Calculated results with some random noise added

Task: estimate the approximate HSE06 result for a Sr atom occupying a Hf site beside C replacing an O atom in HfZrO4 (Pc) (an ordered alloy) (remark: C_O–Sr_Hf(+4) may not be converged; the host may rearrange around C_O(+6); C_O(+6) may not be converged; the host may rearrange around Sr_Hf(+2)).
Answer: binding energy (positive if they attract) (Fermi level at the host's own trapped hole's level) 0.62 eV

Q: What does approximate HSE06 give for S on O's site next to W on Hf's site in monoclinic HfO2 (P21/c) (remark: a level of S_O–W_Hf may be missing)?
A: The binding energy (positive if they attract) (S_O(+2) + W_Hf(+2) → S_O–W_Hf(+4)) is -0.78 eV.

Task: estimate the approximate HSE06 result for a vacancy left by a missing Si atom adjacent to C at a site normally held by Si in 3C-SiC (F-43m) (remark: C_Si–v_Si can rearrange into a lower defect).
Answer: 0/-1 level, VBM-referenced 1.4 eV

Q: What does approximate HSE06 give for Si on In's site next to a vacancy of P in zinc-blende InP?
A: The complex binding energy for total charge +3 is -0.88 eV.

Q: What does approximate HSE06 give for the first-neighbour pair formed by one Hf atom in place of a host Zr atom and the Al-on-Zr substitution in monoclinic ZrO2 (P21/c) (remark: the host may rearrange around Al_Zr–Hf_Zr(+1); the host may rearrange around Al_Zr(+1))?
A: The binding energy for E_F pinned at the host's own trapped hole's level is 0.38 eV.

Task: estimate the approximate r2SCAN result for interstitial N atoms in the -1 charge state in rock-salt MgO.
Answer: energy barrier for diffusion (excluding formation) (in all three dimensions) 1.2 eV

Task: estimate the approximate HSE06 result for Si in place of one B atom paired with the B vacancy in BN (F-43m).
Answer: E_C − ε(-1/-2) 3.28 eV

Q: What does approximate HSE06 give for the 1NN complex of the Al_Ga substitutional defect with a single O interstitial in InGaZnO4 (P2/m) (an ordered alloy)?
A: The binding energy (Fermi level at the conduction band's bottom) is 0.07 eV.

Task: estimate the approximate r2SCAN result for the N interstitial in the +1 charge state in ZnS (zinc-blende, unpaired electrons: 2) (remark: If the spin changes on the way, to 0 unpaired electrons, the barrier in r2SCAN could be as low as 1.32 eV; If the spin changes on the way, to 0 unpaired electrons, the barrier in HSE06 could be as low as 1.35 eV; In r2SCAN, in the smaller cell, this record's own spin lies at only 1.59 eV at the highest saddle of the path with 0 unpaired electrons).
Answer: migration enthalpy (in all three dimensions) 2.05 eV

Task: estimate the approximate HSE result for interstitial vanadium diffusion in zinc telluride (ZnTe) (F4̄3m, No. 216) (zinc-blende, q=0, unpaired electrons: 3) (remark: The search reached its limit of time before it had tried every likely hop, so a lower path is likelier than usual; In r2SCAN, at the highest saddle, a mostly filled level lies 0.31 eV above the host's conduction edge, so with that method's gap the defect may not hold this charge there; If the spin changes on the way, to 5 unpaired electrons, the barrier in r2SCAN could be as low as 0.73 eV; If the spin changes on the way, to 5 unpaired electrons, the barrier in HSE06 could be as low as 0.82 eV).
Answer: 3D migration barrier 0.7 eV

Task: estimate the approximate HSE06 result for a complex of germanium in place of one gallium atom and magnesium replacing a gallium atom in β-Ga2O3 (C2/m).
Answer: binding energy of the complex formed via Ge_Ga(+1) + Mg_Ga(0) → Ge_Ga–Mg_Ga(+1) -0.26 eV

Q: What does approximate HSE06 give for B substituting for Si as a nearest neighbour of F occupying one O site in hafnon, HfSiO4?
A: The binding energy (Fermi level at the valence band's top) is 0.36 eV.

Task: estimate the approximate HSE06 result for an interstitial F atom immediately neighbouring a single Hf atom replacing Si in α-quartz SiO2 (remark: Hf_Si–F_i can rearrange into a lower defect; F_i can rearrange into a lower defect).
Answer: binding energy associated with Hf_Si(0) + F_i(-1) → Hf_Si–F_i(-1) 0.68 eV

Q: What does approximate HSE06 give for a nearest-neighbor pair of substitutional C on the O sublattice and substitutional C on the Al sublattice in alpha-Al2O3 (R-3c) (remark: a level of C_Al–C_O may be missing)?
A: The association energy for C_Al(+1) + C_O(+2) → C_Al–C_O(+3) is 3.66 eV.

Q: What does approximate HSE06 give for Al at a site normally held by Si next to interstitial H in orthorhombic Si2N2O?
A: The location of ε(0/-2) above the valence band edge is 4.93 eV.

Q: What does approximate HSE06 give for Zn on the Cu site paired with a missing O atom in cuprite (Cu2O)?
A: The pair binding energy (Zn_Cu(+1) + v_O(0) → Zn_Cu–v_O(+1)) is 0.54 eV.

Q: What does approximate HSE06 give for substitutional In on the Si sublattice diffusing with a Si vacancy with charge 0 in silicon (unpaired electrons: 1)?
A: The migration enthalpy (in all three dimensions) is 2.63 eV.

Q: What does approximate r2SCAN give for interstitially diffusing Mo [+1] in Ge (diamond-cubic, unpaired electrons: 1) (remark: The search reached its limit of time before it had tried every likely hop, so a lower path is likelier than usual; The program warned of excitonic_instability at the lowest form or on the highest hop, so an electronic state may not be the lowest; If the spin changes on the way, to 3 unpaired electrons, the barrier in r2SCAN could be as low as 0.68 eV; If the spin changes on the way, to 5 unpaired electrons, the barrier in r2SCAN in the smaller cell could be as low as 0.83 eV)?
A: The migration barrier (in all three dimensions) is 1.21 eV.

Q: What does approximate r2SCAN give for Al migration by the interstitial mechanism in MoS2 (P63/mmc) (bulk 2H, charge +1)?
A: The activation energy for migration (within the (0 0 1) plane) is 1.49 eV.

Task: estimate the approximate HSE06 result for an extra, interstitial H atom paired with a H atom at an interstitial site in quartz-type GeO2.
Answer: neutral binding energy 2.61 eV

Task: estimate the approximate HSE06 result for a single Ge atom replacing La and Hf substituting for La side by side in A-type La2O3.
Answer: pair binding energy (Ge_La(+1) + Hf_La(+1) → Ge_La–Hf_La(+2)) 0.33 eV

Q: What does approximate HSE06 give for a vacant Al site immediately neighbouring N occupying one O site in rhombohedral LaAlO3 (R-3c)?
A: The -3/-4 ionization level above the VBM is 3.48 eV.

Q: What does approximate HSE06 give for a nearest-neighbor pair of a F interstitial and Zr at an In site in bixbyite In2O3 (remark: F_i can rearrange into a lower defect)?
A: The binding energy for E_F pinned at the conduction band's bottom is 0.57 eV.

Q: What does approximate HSE06 give for the As_B-Si_B complex in zinc-blende BAs?
A: The transition level above valence band (+2/+1) is 0.71 eV.

Q: What does approximate HSE06 give for a complex of the O vacancy and a vacant O site in bixbyite Y2O3?
A: The binding energy (positive if they attract) (v_O(+1) + v_O(+2) → v_O–v_O(+3)) is -0.48 eV.

Task: estimate the approximate HSE06 result for migration of interstitial Mo in GaP (F-43m) (zinc-blende, charge 0) (remark: If the spin changes on the way, to 4 unpaired electrons, the barrier in r2SCAN could be as low as 1.72 eV; If the spin changes on the way, to 4 unpaired electrons, the barrier in HSE06 could be as low as 1.74 eV; If the spin changes on the way, to 2 unpaired electrons, the barrier in r2SCAN in the smaller cell could be as low as 2.10 eV).
Answer: migration enthalpy (in all three dimensions) 2.51 eV

Task: estimate the approximate HSE06 result for substitutional S on the N site as a nearest neighbour of a vacancy left by a missing Al atom in wurtzite AlN (remark: S_N–v_Al can rearrange into a lower defect).
Answer: ε(+1/0) above the valence band maximum 1.62 eV

Q: What does approximate HSE06 give for the gallium vacancy beside a F_N substitution in hexagonal GaN?
A: The neutral binding energy is 6.22 eV.

Task: estimate the approximate HSE06 result for the Se_As-V_As complex in zinc-blende GaAs (remark: Se_As–v_As can rearrange into a lower defect; v_As can rearrange into a lower defect).
Answer: binding energy (positive if they attract) (Fermi level at the valence band's top) 0.17 eV

Task: estimate the approximate r2SCAN result for the In_Ti-V_Ti pair in rock-salt TiC (remark: The search reached its limit of time before it had tried every likely hop, so a lower path is likelier than usual; The C atoms round a vacancy of Ti can bond to each other in many ways, of which a search meets only some).
Answer: migration barrier (in all three dimensions) 5.68 eV

Q: What does approximate HSE06 give for the Ag_Zn-Na_Zn complex in wurtzite ZnO (P63mc) (remark: a level of Na_Zn may be missing)?
A: The neutral complex dissociation energy is 0 eV.

Task: estimate the approximate HSE06 result for the Mg_C-O_C pair in C (Fd-3m).
Answer: binding energy (positive if they attract) (between neutral defects) 5.65 eV